Estimates for ideal, clean interfaces

When ZnWO4(110) deposited on Tl2PtCl6(111) is calculated with estimated r²SCAN+rVV10, the interfacial work of separation is 0.5 J m-2. We ran estimated r²SCAN+rVV10 on Ti2AlC(0001) deposited on PdGa(100) and found that its interfacial work of separation is 3.72 J m-2. We ran estimated r²SCAN+rVV10 on TiAl(110) deposited on CuSe2(010) and found that its interfacial work of separation is 2.61 J m-2. We ran estimated r²SCAN+rVV10 on I-4 Ti3Ge(101) on Pm-3m HfRu(110) and found that its interfacial work of separation is 3.73 J m-2. We ran estimated r²SCAN+rVV10 on MnAl(001) deposited on Si(100) (remark: this method failed a lab check: work of separation) and found that its interfacial work of separation is 3.92 J m-2. We ran estimated r²SCAN+rVV10 on NbSe2(0001) deposited on LaTe(100) and found that its interfacial work of separation is 1.56 J m-2. We ran estimated r²SCAN+rVV10 on Cmce LaOS(110) on R-3m Sr2NI(0001) and found that its interfacial work of separation is 0.29 J m-2. When Hf2Ge(112) deposited on MgB9N(0001) is calculated with estimated r²SCAN+rVV10 (remark: this method failed a lab check: work of separation), the interfacial work of separation is 3.93 J m-2. We ran estimated r²SCAN+rVV10 on Fdd2 PdF4(010) on C2/m Al2O3(100) and found that its interfacial work of separation is 0.55 J m-2. When Sr3Sn2O7(100) deposited on ZnGeAs2(100) is calculated with estimated r²SCAN+rVV10, the interfacial work of separation is 0.96 J m-2. When Na2O(111) deposited on InSe(0001) [P-6m2] is calculated with estimated r²SCAN+rVV10, the interfacial work of separation is 0.32 J m-2. We ran estimated r²SCAN+rVV10 on VTc(100) deposited on Hf3AlN(021) and found that its interfacial work of separation is 5.36 J m-2. When InSb(100) deposited on ZrSe2(0001) is calculated with estimated r²SCAN+rVV10, the interfacial work of separation is 0.32 J m-2. We ran estimated r²SCAN+rVV10 on P4/mmm MnPt(001) on R-3m Bi(0001) and found that its interfacial work of separation is 1.67 J m-2. When NdZn(110) deposited on Ti2AlN(0001) is calculated with estimated r²SCAN+rVV10, the interfacial work of separation is 3.03 J m-2. When SrHCl(001) deposited on InGaO3(11-20) is calculated with estimated r²SCAN+rVV10, the interfacial work of separation is 0.81 J m-2. We ran estimated r²SCAN+rVV10 on I4/mmm Ca4P2O(001) on P4mm BaTiO3(100) and found that its interfacial work of separation is 1.57 J m-2. We ran estimated r²SCAN+rVV10 on Li2Te(110) deposited on Lu2WO6(001) and found that its interfacial work of separation is 0.82 J m-2. When TiSi(001) deposited on NbAs2(20-1) is calculated with estimated r²SCAN+rVV10, the interfacial work of separation is 2.07 J m-2. We ran estimated r²SCAN+rVV10 on KNO3(11-20) deposited on Sc2S3(001) and found that its interfacial work of separation is 0.66 J m-2. When P6/mmm ScB2(10-11) on Fm-3m Cu(100) is calculated with estimated r²SCAN+rVV10, the interfacial work of separation is 3.1 J m-2. When NbO(100) deposited on TlBiS2(10-14) is calculated with estimated r²SCAN+rVV10 (remark: this method failed a lab check: work of separation), the interfacial work of separation is 2.62 J m-2. When CoAl(110) deposited on LaCu2(10-11) is calculated with estimated r²SCAN+rVV10, the interfacial work of separation is 2.84 J m-2. We ran estimated r²SCAN+rVV10 on the La(001)–HfN(001) interface (remark: this method has passed no lab check, and failed one on pairs that react) and found that its interfacial work of separation is 1.99 J m-2.